Predictions of a model fitted to DFT for materials that may not exist.

Sr-Cu-Au compound Sr4Cu3Au in P-62m, #189; ML-DFT (r2SCAN); DOS spin polarization at EF: 0 %
CoNiB3Pt6O21 in P-31m; ML-r²SCAN+U; DOS spin polarization at EF: -82 %
ordered Mg0.75Cd0.25Fe2 in R-3, #148; ML-DFT (r2SCAN); DOS spin polarization at EF: -49 %
Ca-Mn-Rh compound Ca10Mn2Rh3 in P-3c1, #165; ML-DFT (r2SCAN); DOS spin polarization at EF: -1 %